Learned estimates of DFT results.

We ran ML-r²SCAN on Y3AlSi3 (C2/m) and found that its wavelength of the dip in R(λ) is 567 nm. When Mn6Sc10Sr5S9 (No. 157) is calculated with ML-r²SCAN, the wavelength of the dip in R(λ) is 511 nm. We ran ML-r²SCAN on WMnTi3Ta4Zr (No. 164) and found that its wavelength of the dip in R(λ) is 482 nm. When IrCu2Mg5 (No. 140) is calculated with ML-r²SCAN, the wavelength of the dip in R(λ) is 496 nm. When AuSTe4 (No. 12) is calculated with ML-r2SCAN+rVV10, the wavelength of the dip in R(λ) is 532 nm. We ran ML-r²SCAN on Pd2Ti2La (No. 139) and found that its wavelength of the dip in R(λ) is 405 nm. When Y2ZrAlN (P4/mmm) is calculated with ML-r²SCAN, the wavelength of the dip in R(λ) is 539 nm. When LuMnSi (Pnma) is calculated with ML-r²SCAN, the wavelength of the dip in R(λ) is 524 nm. We ran ML-r²SCAN on IrCuAu4Zn2 (R-3m) and found that its wavelength of the dip in R(λ) is 491 nm. When Sr2Ge2Si (C2/m) is calculated with ML-r²SCAN, the wavelength of the dip in R(λ) is 589 nm. When Ba9Ra6Zn4In15Si6Ag5 (No. 189) is calculated with ML-r²SCAN, the wavelength of the dip in R(λ) is 493 nm. We ran ML-r²SCAN on Ni3YP2 (No. 164) and found that its wavelength of the dip in R(λ) is 504 nm. When Bi4MnMgSr2 (No. 119) is calculated with ML-r2SCAN+rVV10, the wavelength of the dip in R(λ) is 672 nm. When PtPd2Sr2 (No. 71) is calculated with ML-r²SCAN, the wavelength of the dip in R(λ) is 524 nm. We ran ML-r²SCAN on Ni14In5Mg7La13Sb15 (No. 160) and found that its wavelength of the dip in R(λ) is 512 nm. When Te2O4(PO4) (P212121) is calculated with ML-r2SCAN+U, the wavelength of the dip in R(λ) is 569 nm.